Q: What does ML-DFT-r2SCAN give for W₂Be₂C₃ in R3̄m?
A: The estimated band gap is 0.00 eV.

Task: estimate the ML-DFT-r2SCAN result for CoNiB in P3̄m1.
Answer: estimated band gap 0.00 eV

Task: estimate the ML-r2SCAN+rVV10 result for Ba₂SrCaTe₆S₆ in Pnnm.
Answer: estimated band gap 1.06 eV

Task: estimate the ML-DFT-r2SCAN result for SrAc₂Cd₄GaPd in P2₁/c.
Answer: estimated band gap 0.00 eV

Task: estimate the ML-DFT-r2SCAN result for Ti3Zn4In2 in C2/m.
Answer: estimated band gap 0.00 eV

Task: estimate the ML-r2SCAN+U result for NpTi₂O₆ in Cmmm.
Answer: estimated band gap 1.53 eV

Q: What does ML-DFT-r2SCAN give for Li4TiSiSe2S4 in P-1?
A: The estimated band gap is 1.38 eV.

Q: What does ML-DFT-r2SCAN give for EuCo₂Si₂ in I4/mmm?
A: The estimated band gap is 0.00 eV.

Task: estimate the ML-rev-vdW-DF2 result for TbAgS2 in I41md (remark: 4f levels left out).
Answer: estimated band gap 0.84 eV

Task: estimate the ML-DFT-r2SCAN result for Pd2CuAl3 in P4/mmm.
Answer: estimated band gap 0.00 eV

Q: What does ML-DFT-r2SCAN give for Y₃CoAg₂ in P4/mmm?
A: The estimated band gap is 0.00 eV.

Task: estimate the ML-DFT-r2SCAN result for Y₃Mg₂₅Sc₂ in P6̄2m.
Answer: estimated band gap 0.00 eV

Task: estimate the ML-DFT-r2SCAN result for Rb₂BaAu₄ in I4̄2d.
Answer: estimated band gap 0.62 eV

Task: estimate the ML-DFT-r2SCAN result for AgAu₁₄Sn in P4/mmm.
Answer: estimated band gap 0.00 eV

Q: What does ML-DFT-r2SCAN give for Ca₅Ac₂ in I4/mmm?
A: The estimated band gap is 0.00 eV.

Q: What does ML-DFT-r2SCAN give for La₁₀Gd₃Si₁₂Ni₃ in I4/mmm?
A: The estimated band gap is 0.00 eV.

Task: estimate the ML-r2SCAN+rVV10 result for ScTi2Co3 in P4/mmm.
Answer: estimated band gap 0.00 eV

Task: estimate the ML-r2SCAN+rVV10 result for AlGa₇Te₁₄ in P4₂/mnm.
Answer: estimated band gap 1.01 eV

Q: What does ML-DFT-r2SCAN give for Sc₃Se in P4̄m2?
A: The estimated band gap is 0.00 eV.

Task: estimate the ML-DFT-r2SCAN result for HoSeF in Pnma (remark: 4f levels left out).
Answer: estimated band gap 2.97 eV

Task: estimate the ML-DFT-r2SCAN result for Y₁₀Ta₄O₂₅ in Pm.
Answer: estimated band gap 3.72 eV

Task: estimate the ML-r2SCAN+rVV10 result for Te7Mo2Os4W2Se9 in I41md.
Answer: estimated band gap 0.35 eV

Task: estimate the ML-r2SCAN+rVV10 result for AuPtGe₂As₅ in P1̄.
Answer: estimated band gap 0.00 eV

Task: estimate the ML-DFT-r2SCAN result for Ru₉Be₃O₄ in Immm.
Answer: estimated band gap 0.00 eV